{"formula": "Fm-3m Au(100) on Immm K2PtS2(011)", "xc": "ML-r2SCAN+rVV10 with HSE06 band edges", "remark": "this method failed a lab check", "n-type Schottky barrier height [eV]": 1.30}
{"formula": "MgTa2O6(101) [P42/mnm] covered by Ti2C(100) [Fd-3m]", "xc": "ML-r2SCAN+rVV10 with HSE06 band edges", "remark": "this method failed a lab check", "n-type Schottky barrier height [eV]": 0.54}
{"formula": "SiO2(01-11) [P3221] covered by Na(110) [Im-3m]", "xc": "ML-r2SCAN+rVV10 with HSE06 band edges", "remark": "this method failed a lab check", "n-type Schottky barrier height [eV]": 2.07}
{"formula": "Bi2O2Se(112) [I4/mmm] covered by Sn(100) [I41/amd]", "xc": "ML-r2SCAN+rVV10 with HSE06 band edges", "remark": "this method failed a lab check", "n-type Schottky barrier height [eV]": -0.53}
{"formula": "Ca4P2O(001) [I4/mmm] covered by HfN(100) [Fm-3m]", "xc": "ML-r2SCAN+rVV10 with HSE06 band edges", "remark": "this method failed a lab check", "n-type Schottky barrier height [eV]": -0.04}
{"formula": "Bi12GeO20(110) [I23] covered by Sr2Nb5O9(001) [P4/mmm]", "xc": "ML-r2SCAN+rVV10 with HSE06 band edges", "remark": "this method failed a lab check", "n-type Schottky barrier height [eV]": 0.42}
{"formula": "Ca2Al2O5(010) [Ima2] covered by Ti(0001) [P63/mmc]", "xc": "ML-r2SCAN+rVV10 with HSE06 band edges", "remark": "this method failed a lab check", "n-type Schottky barrier height [eV]": 1.04}
{"formula": "R-3m Pt2Te3(0001) on Fm-3m K2O(111)", "xc": "ML-r2SCAN+rVV10 with HSE06 band edges", "remark": "this method failed a lab check", "n-type Schottky barrier height [eV]": 2.53}
{"formula": "P42/mnm MoO2(001) on R-3m Ge4As2Te7(0001)", "xc": "ML-r2SCAN+rVV10 with HSE06 band edges", "remark": "this method failed a lab check", "n-type Schottky barrier height [eV]": -0.05}
{"formula": "TiNiSn(110) [F-43m] covered by NbN(10-10) [P-6m2]", "xc": "ML-r2SCAN+rVV10 with HSE06 band edges", "remark": "this method failed a lab check", "n-type Schottky barrier height [eV]": -0.04}
{"formula": "InGaO3(0001) [P63/mmc] covered by YCu5(0001) [P6/mmm]", "xc": "ML-r2SCAN+rVV10 with HSE06 band edges", "remark": "this method failed a lab check", "n-type Schottky barrier height [eV]": -0.32}
{"formula": "PbBrF(001) [P4/nmm] covered by WN(10-10) [P-6m2]", "xc": "ML-r2SCAN+rVV10 with HSE06 band edges", "remark": "this method failed a lab check", "n-type Schottky barrier height [eV]": 0.85}
{"formula": "CaWO4(001) [I41/a] covered by TaN(10-10) [P-62m]", "xc": "ML-r2SCAN+rVV10 with HSE06 band edges", "remark": "this method failed a lab check", "n-type Schottky barrier height [eV]": 0.98}
{"formula": "Pm-3m NdZn(110) on R-3m RbNdO2(10-14)", "xc": "ML-r2SCAN+rVV10 with HSE06 band edges", "remark": "this method failed a lab check; 4f levels left out", "n-type Schottky barrier height [eV]": 0.80}
{"formula": "ZnSnAs2(110) [I-42d] covered by TiIr3(110) [Pm-3m]", "xc": "ML-r2SCAN+rVV10 with HSE06 band edges", "remark": "this method failed a lab check", "n-type Schottky barrier height [eV]": 0.20}
{"formula": "CaZnF4(001) [I41/a] covered by PdAs2(100) [Pa-3]", "xc": "ML-r2SCAN+rVV10 with HSE06 band edges", "remark": "this method failed a lab check", "n-type Schottky barrier height [eV]": 2.53}
{"formula": "Fm-3m ErAs(100) on I4/mmm Ca4Bi2O(001)", "xc": "ML-r2SCAN+rVV10 with HSE06 band edges", "remark": "this method failed a lab check; 4f levels left out", "n-type Schottky barrier height [eV]": 1.12}
{"formula": "AlF3(0001) [R-3c] covered by La(0001) [P63/mmc]", "xc": "ML-r2SCAN+rVV10 with HSE06 band edges", "remark": "this method failed a lab check", "n-type Schottky barrier height [eV]": 2.28}
{"formula": "Sb2Te3(0001) [R-3m] covered by LiGa(111) [Fd-3m]", "xc": "ML-r2SCAN+rVV10 with HSE06 band edges", "remark": "this method failed a lab check", "n-type Schottky barrier height [eV]": -0.32}
{"formula": "AlP(110) [F-43m] covered by TiSe2(0001) [P-3m1]", "xc": "ML-r2SCAN+rVV10 with HSE06 band edges", "remark": "this method failed a lab check", "n-type Schottky barrier height [eV]": 1.19}
{"formula": "TiNiSn(110) [F-43m] covered by Sn(100) [I41/amd]", "xc": "ML-r2SCAN+rVV10 with HSE06 band edges", "remark": "this method failed a lab check", "n-type Schottky barrier height [eV]": 0.01}
{"formula": "InN(11-20) [P63mc] covered by TiSb2(110) [I4/mcm]", "xc": "ML-r2SCAN+rVV10 with HSE06 band edges", "remark": "this method failed a lab check", "n-type Schottky barrier height [eV]": -0.85}
{"formula": "P63/mmc Sm(0001) on Fdd2 Sr3As4(110)", "xc": "ML-r2SCAN+rVV10 with HSE06 band edges", "remark": "this method failed a lab check; 4f levels left out", "n-type Schottky barrier height [eV]": 0.21}
{"formula": "Fm-3m Ag(111) on Fm-3m Rb2Ni(111)", "xc": "ML-r2SCAN+rVV10 with HSE06 band edges", "remark": "this method failed a lab check", "n-type Schottky barrier height [eV]": 0.61}